Approximate values from a learned model (not first-principles results)

RbCu₂H₃S₂O₁₀ in C222₁ by ML-r²SCAN => hydrostatic bulk modulus 42 GPa
C8H24SnPSi2 in P-3 by ML-r²SCAN with spin–orbit coupling => valence spin splitting 0.00 meV
Mg₄AsPS₉ in P4₁ by ML-r²SCAN => electron density of states mass 1.87 m_e
KCeSe₂ in R3̄m by ML-r²SCAN+rVV10 shifted to the HSE06 gap => efficiency of an ideal solar cell 0.5 μm thick by direct absorption 2.1 %